At the ML-r2SCAN level, an Au3In contact on Ga2AsSb(110) shows an interfacial energy per unit area (γ_int) of 0.31 J/m2.
At the ML-r2SCAN level, an AuCu3 contact on ZnS(110) shows an interfacial energy per unit area (γ_int) of 1.12 J/m2.
At the ML-r2SCAN level, an YB12 contact on F-terminated diamond(110) shows an interfacial energy per unit area (γ_int) of -2.87 J/m2.
At the ML-r2SCAN level, a NbCrN contact on GaN(000-1) shows an interfacial energy per unit area (γ_int) of -0.06 J/m2.
At the ML-r2SCAN level, LaPd3 on c-BN(001) shows an interfacial energy per unit area (γ_int) of 3.73 J/m2.
According to ML-r2SCAN, a Rh2Si contact on GaN(10-10) has an interfacial energy per unit area (γ_int) of 1.68 J/m2.
According to ML-r2SCAN, Mg2Cu on Ge(110) has an interfacial energy per unit area (γ_int) of 0.46 J/m2.
At the ML-r2SCAN level, VB on CdS(10-10) shows an interfacial energy per unit area (γ_int) of 1.78 J/m2.
At the ML-r2SCAN level, a Zr2Rh contact on CdZnTe2(110) shows an interfacial energy per unit area (γ_int) of 0.22 J/m2.
According to ML-r2SCAN, a RhSb contact on ZnO(10-10) has an interfacial energy per unit area (γ_int) of 1.35 J/m2.
At the ML-r2SCAN level, a MoIr3 contact on GaAs(110) shows an interfacial energy per unit area (γ_int) of 1.31 J/m2.
At the ML-r2SCAN level, a ScRh contact on CdTe(110) shows an interfacial energy per unit area (γ_int) of 0.41 J/m2.
According to ML-r2SCAN, a ScGa contact on InGaAs2(001) has an interfacial energy per unit area (γ_int) of -0.48 J/m2.
At the ML-r2SCAN level, a FeAl contact on AlGaAs2(001) shows an interfacial energy per unit area (γ_int) of 1.07 J/m2.
According to ML-r2SCAN, a WC contact on Si(111), with In segregated at the interface has an interfacial energy per unit area (γ_int) of 2.19 J/m2.
At the ML-r2SCAN level, an AuAl2 contact on ZnO(10-10) shows an interfacial energy per unit area (γ_int) of -1.86 J/m2.